Learned estimates of DFT results for known or invented materials (not simulated directly).

| Crystal | Symmetry | Theory | Work function [eV] |
|---|---|---|---|
| La2MgSi2 (201) surface | P4/mbm, no. 127 | ML-r2SCAN | 3.28 |
| Mo3Co3B2 (10-1) surface | P21, no. 4 | ML-r2SCAN | 4.46 |